Estimates from a network trained on simulations for possibly hypothetical materials.

Q: What does ML-r²SCAN give for dilute-limit La incorporation in iridium (Fm-3m)?
A: The enthalpy of dissolution of the solute from its elemental form is 1.77 eV.

Task: estimate the ML-r²SCAN result for crystalline Mo3HfN4 on top of a-Al2O3 (remark: a learned potential made the glass).
Answer: unrelaxed work of separation 1.67 J m⁻²

Q: What does ML-r2SCAN+D3 give for Sb0.13Te0.19Se0.48S0.2 glass (remark: a learned potential made the glass)?
A: The formation energy per atom (ΔEf) is 0.02 eV/atom.

Q: What does ML-r2SCAN+rVV10 give for Ta0.69Si0.16Zr0.15O2.345 glass (remark: a learned potential made the glass)?
A: The tensile modulus is 89 GPa.

Task: estimate the ML-r2SCAN+rVV10 result for the (010) surface of CuBS2 (Pca2_1).
Answer: ionization potential 5.53 eV

Task: estimate the ML-r2SCAN+U result for Sr3MnGe2O8 (P-3m1).
Answer: CBM effective mass 0.39 m_0

Task: estimate the ML-HSE06 with spin–orbit coupling result for CdS0.0625Se0.9375/In0.3125Ga0.6875As on GaSb(001) (remark: this method failed a lab check).
Answer: VBO (CdS0.0625Se0.9375 − In0.3125Ga0.6875As) -1.00 eV

Q: What does an ML model of a learned potential give for amorphous Sb79Ta21 oxynitride with 24% N?
A: The density is 5.64 g/cm3.

Task: estimate the ML-r2SCAN+rVV10 with HSE06 band edges result for single-layer MoSSe (S side down) on a V (110) electrode (remark: this method failed a lab check).
Answer: Schottky barrier to the conduction band 0.77 eV

Q: What does ML-HSE06+D3 give for GePSe2F (C2/m)?
A: The high-frequency dielectric constant ε∞ is 6.96.

Q: What does ML-r²SCAN give for Ba5Hg2(BO3)4F2 (C2/c)?
A: The CBM effective mass is 0.96 m_0.

Q: What does ML-r²SCAN give for the (110) surface of Pd2TiAl (Fm-3m)?
A: The work function φ is 4.32 eV.

Q: What does ML-r²SCAN give for TmTa4B10 (Cmmm)?
A: The formation energy from the elements is -0.77 eV/atom.

Q: What does ML-r²SCAN give for Ra2SrHf2WN6 (P-1)?
A: The electron-phonon resistivity at 300 K is 77 μΩ-cm.

Q: What does ML-HSE06 give for interstitial N in CaCN2 (P21/c) (remark: further charges may be stable)?
A: The acceptor level (0/-1) above Ev is 2.16 eV.

Task: estimate the ML-PBEsol result for CaCoGa6 (P4/mmm).
Answer: electron-phonon resistivity at 300 K 16.5 μΩ-cm

Q: What does ML-PBEsol give for Bi8SiF6 (C2/c)?
A: The formation energy from the elements is -1.40 eV/atom.

Task: estimate the ML-r2SCAN+rVV10 result for a film of YPO4 (100) (I4_1/amd) on BeO (10-10) (P6_3mc) (remark: this method failed a lab check).
Answer: interfacial work of separation 0.95 J m⁻²

Q: What does ML-r²SCAN give for a-SiO2/(Ti,Ho)Ox/a-HfO2 (Ti:Ho = 50:50 in the interlayer) (remark: a learned potential made the glass; this method failed a lab check; the HfO2 is largely crystalline)?
A: The threshold voltage shift is -0.162 V.

Q: What does ML-r2SCAN+rVV10 with HSE06 band edges give for Pt(001) on ZnTiO3(0001) (ilmenite structure)?
A: The Schottky barrier to the conduction band is 2.58 eV.

Q: What does ML-r2SCAN+rVV10 give for CsNaSi12B3As9 (Pmn21)?
A: The CBM effective mass is 0.45 m_0.

Task: estimate the ML-r2SCAN with HSE06 band edges result for Sc3In on diamond(001) (remark: this method failed a lab check).
Answer: Schottky barrier to the conduction band 3.93 eV

Q: What does ML-r2SCAN+rVV10 with HSE06 band edges give for I-42m Ag2ZnSnS4(001) on Ima2 Sr2In2O5(100)?
A: The VBO (Ag2ZnSnS4 − Sr2In2O5) is -0.09 eV.

Q: What does ML-r2SCAN+rVV10 give for KRhCl4 (P2/m)?
A: The CBM effective mass is 1.95 m_0.